Predictions of a model fitted to DFT for real and hypothetical materials (not simulated directly)

| compound | symmetry | case | method | result |
|---|---|---|---|---|
| orthorhombic potassium niobate (010) covered by orthorhombic calcium zirconate (001) | - | - | ML-r2SCAN+rVV10 | shortest distance across 2.06 Å |
| Ge10H6AuNO2 | P21 | - | ML-r2SCAN + SOC | conduction spin splitting 3.0 meV |
| Y3TaSe2 | #187 | - | ML-r²SCAN | states at the Fermi level 0.510 per eV per atom |
| MgGaAl2ZrN5 | #12 | - | ML-r²SCAN | Debye temperature 729 K |
| Y6Sc3TeAs5Se3 | #147 | - | ML-r2SCAN+rVV10 | reflectance (550 nm) 27.7 % |
| TiSc7Cl12 | #148 | - | ML-r²SCAN | bulk over shear modulus 1.44 |
| hexagonal aluminum nitride (10-10) covered by orthorhombic aluminum titanate (010) | - | - | ML-r2SCAN+rVV10 | shortest distance across 1.76 Å |
| LiNi2S(AsS4) | I41md | - | ML-r2SCAN+U | largest atomic moment 1.37 μB |
| YRuAsV | P4/nmm | - | ML-r²SCAN | longitudinal sound speed 5.30 km/s |
| Tl2MnCl4 | I4/mmm | - | ML-r2SCAN+U+rVV10 | mean field temperature 119 K |
| MoCuAs2 | #194 | - | ML-r²SCAN | log moment slope with log volume 3.66 |
| Rb6TeO6 | #148 | - | ML-DD-r2SCANH with spin-orbit coupling | excess of the least direct gap over the band gap by DD-r2SCANH 0.051 eV |
| NTe | #164 | - | ML-r2SCAN+rVV10 | interband ε2 (1 eV) 8.8 |
| In0.1875Al0.8125N/aluminum nitride heterojunction grown on Mg0.25Zn0.75O(0001) | - | - | ML-HSE06 + SOC | estimated second layer's gap 4.69 eV |
| Sc4GaSe2S | #10 | - | ML-r²SCAN | elastic constant (C33) 136 GPa |
| Li3AlAs2 | Ibam | at 300 K | ML-r²SCAN | heat capacity weighted anharmonic linewidth percent of frequency 5.06 |